Estimates for ideal, clean interfaces

film of trigonal Ni2In3(01-11) on body-centered cubic Mo(110) by ML-predicted r²SCAN+rVV10 → work of separation W_sep 3.24 J/m2
film of cubic NdSe(100) on tetragonal Zr2Ni(101) by ML-predicted r²SCAN+rVV10 → work of separation W_sep 1.9 J/m2
Ag(001)/C-terminated Ti3AlC(001) by ML-predicted r²SCAN+rVV10 (remark: this method has passed no lab check, and failed one on pairs that react) → work of separation W_sep 2.03 J/m2
film of α-CaF2(110) on wurtzite-derived Zn2PN3(100) by ML-predicted r²SCAN+rVV10 → work of separation W_sep 0.84 J/m2
film of cubic SrF2(111) on ε-ZnO2H2(001) by ML-predicted r²SCAN+rVV10 → work of separation W_sep 0.62 J/m2
film of cubic MgSe2(100) on SiC(100) [F-43m] by ML-predicted r²SCAN+rVV10 → work of separation W_sep 2.79 J/m2
P63/mmc MnBi(10-10) on Fm-3m NbC(100) by ML-predicted r²SCAN+rVV10 → work of separation W_sep 1 J/m2
Pm-3m NdCd(110) on Pnma GdScO3(100) by ML-predicted r²SCAN+rVV10 (remark: this method failed a lab check: work of separation) → work of separation W_sep 1.76 J/m2
P-3m1 Sm2O2S(0001) on Cmcm DyCl3(021) by ML-predicted r²SCAN+rVV10 → work of separation W_sep 0.73 J/m2
film of hexagonal V2AlC(0001) on tetragonal Cu2ZnGeS4(110) by ML-predicted r²SCAN+rVV10 (remark: this method failed a lab check: work of separation) → work of separation W_sep 2.1 J/m2
film of orthorhombic VB(111) on orthorhombic HfSi(210) by ML-predicted r²SCAN+rVV10 → work of separation W_sep 3.53 J/m2
film of cubic YB6(111) on MAX-phase Zr2InN(0001) by ML-predicted r²SCAN+rVV10 → work of separation W_sep 3.5 J/m2
film of tetragonal Nb3B2(111) on orthorhombic YGe(111) by ML-predicted r²SCAN+rVV10 → work of separation W_sep 2.97 J/m2
film of D8m W5Si3(110) on orthorhombic ZrPtGe(001) by ML-predicted r²SCAN+rVV10 → work of separation W_sep 4.01 J/m2
TiN(001)/Ta2O5(111) by ML-predicted r²SCAN+rVV10 (remark: this method failed a lab check: a work of adhesion's change between two substrates) → work of separation W_sep 1.1 J/m2
film of rhombohedral Bi(01-12) on pyrochlore Bi2Ru2O7(100) by ML-predicted r²SCAN+rVV10 → work of separation W_sep 1.09 J/m2